Machine-learning estimates, not calculations

ML-predicted HSE06 gives the H_i defect and C at a site normally held by Hf on neighbouring sites in monoclinic HfO2 a binding energy at E_F = the host's own trapped hole's level of 0.59 eV.
ML-estimated HSE06 gives a complex of oxygen at a nitrogen site and substitutional yttrium on the gallium sublattice in wurtzite GaN a binding energy (positive if they attract) (O_N(+1) + Y_Ga(0) → O_N–Y_Ga(+1)) of 0.45 eV.